LaZn5(0001) deposited on antimony telluride (0001) / ML-r²SCAN+rVV10 with HSE06 band edges (remark: this method failed a lab check) / electron Schottky barrier: -0.21 eV
Ge2HfRh4 (P4_2/mnm) / ML-r2SCAN / compression modulus: 213 GPa
1L-ZrSe3 supported on indium(101) / ML-r²SCAN+rVV10 with HSE06 band edges (remark: this method failed a lab check) / electron Schottky barrier: 0.36 eV
amorphous SiO2/HfO2 with an oxide layer of 50% Ce and 50% Te / ML-r2SCAN (remark: a learned potential made the glass; this method failed a lab check; the HfO2 is largely crystalline) / threshold voltage shift: -0.630 V
amorphous titanium silicon lanthanum oxynitride (Si/(Ti+Si+La) = 0.4, La/(Ti+Si+La) = 0.16, N/(N+O) = 0.1) / ML-r2SCAN (remark: a learned potential made the glass) / predicted bandgap with tail states: 2.59 eV
FeMg2NO2 (Cmc2_1) / ML-r²SCANh / static relative permittivity: 8.5
amorphous Ti0.5Ga0.18In0.17Mg0.15O1.675 / ML-r2SCAN (remark: a learned potential made the glass) / static k value: 20.1
Ge2Mg5O15Ta3Zn2 (P2_1/m) / ML-r2SCAN / rigidity modulus: 66 GPa
GaN (F-43m), nitrogen-on-gallium antisite / ML-DD-RSH-CAM (remark: further charges may be stable) / ε(0/−) − E_v: 2.74 eV
BaSn(PO4)2 (C2/c) / ML-r2SCAN / predicted E_g: 4.82 eV
a-Ti0.9Sr0.1O1.9/gallium nitride interface / ML-r²SCAN with hybrid band edges (remark: a learned potential made the glass; this method failed a lab check) / electron tunneling barrier: 0.78 eV
Cs2NaEuCl6 (Fm-3m), at 300 K / ML-r²SCAN+rVV10 / phonon thermal conductivity of the isotopically pure crystal: 0.66 W/mK
GeH2N2S4Si2 (P-1) / ML-HSE06 / predicted E_g: 3.66 eV
amorphous Ge22Si15Se38Te25 / an ML model of a learned potential / specific mass: 4.20 g/cm³
ruthenium(0001)/calcium titanate (100) interface / ML-r²SCAN+rVV10 with HSE06 band edges / electron Schottky barrier: 0.27 eV
amorphous Al0.51Nb0.49O1.99 / ML-r²SCAN+rVV10 (remark: a learned potential made the glass) / energy of formation from the elements: -3.00 eV atom⁻¹